# Learned estimates of DFT results for known or invented materials (not calculations)

With ML-r2SCAN, we obtain for tetragonal Al<sub>2</sub>B<sub>8</sub>Ba<sub>4</sub>Cl<sub>3</sub>NaO<sub>18</sub> in P4<sub>2</sub>nm a high-frequency dielectric constant ε<sub>∞</sub> of 2.8.

Calculations on orthorhombic CaHf<sub>2</sub>N<sub>3</sub> in Pnma with ML-r2SCAN yield a B<sub>0</sub> of 214 GPa.

With ML-r2SCAN, we obtain for Hf2Zr6Al7Ga6N12 in R-3m a G-modulus of 97 GPa.

Calculations on amorphous SiO<sub>2</sub>–Ta<sub>2</sub>O<sub>5</sub>–TiO<sub>2</sub> (68.3 mol% SiO<sub>2</sub>, 19.8 mol% Ta<sub>2</sub>O<sub>5</sub>, 12 mol% TiO<sub>2</sub>) with ML-r2SCAN (remark: a learned potential made the glass) yield an energy of formation (E<sub>form</sub>) of -2.9 eV/atom.

Calculations on amorphous SiO<sub>2</sub>/HfO<sub>2</sub> with a mixed-oxide dipole layer (75% Ga, 25% U) with ML-r2SCAN (remark: a learned potential made the glass; this method failed a lab check; the HfO2 is largely crystalline) yield a V<sub>th</sub> shift of 0.07 V.

With ML-r²SCAN+rVV10, we obtain for the neutral P vacancy in cubic Ba<sub>3</sub>P<sub>2</sub> in Ia-3 (P-rich) a defect formation energy of 3.1 eV.

With ML-r2SCAN, we obtain for the (100) surface of LaNb3O9 in Pnma a surface energy per unit area of 0.9 J/m2.

Calculations on amorphous B62La20Zr18 oxide with ML-r²SCAN+rVV10 (remark: a learned potential made the glass) yield a Young's modulus of 72 GPa.

With ML-r²SCAN with HSE06 band edges, we obtain for Ba on Sr's site in SrLiP in P63/mmc (in the growth that favours it most) (remark: further charges may be stable) a ΔH<sub>f</sub> (E<sub>F</sub> = E<sub>VBM</sub> + E<sub>g</sub>/2) of 0.2 eV.

Calculations on the neutral Se vacancy in orthorhombic Ag<sub>2</sub>BaSe<sub>2</sub> in Pnma (Se-rich) with ML-r²SCAN+rVV10 yield a defect formation energy of 2.3 eV.

With ML-r2SCAN, we obtain for a dilute In solute in W in Im-3m a solution energy E<sub>sol</sub> (elemental solute reference) of 2.0 eV.

Calculations on In0.3125Al0.6875Sb/In0.8125Al0.125Ga0.0625As0.75Sb0.25 on GaSb(001) with ML-HSE06+SOC (remark: this method failed a lab check) yield a conduction band step from In<sub>0.3125</sub>Al<sub>0.6875</sub>Sb to In<sub>0.8125</sub>Al<sub>0.125</sub>Ga<sub>0.0625</sub>As<sub>0.75</sub>Sb<sub>0.25</sub> of -1.2 eV.